Estimated by a model fitted to DFT

Q: What does surrogate HSE06 give for a tellurium atom occupying an oxygen site beside substitutional tantalum on the hafnium sublattice in polar orthorhombic HfO2?
A: The charge-conserving binding energy for Ta_Hf(-4) + Te_O(0) → Ta_Hf–Te_O(-4) is 1.29 eV.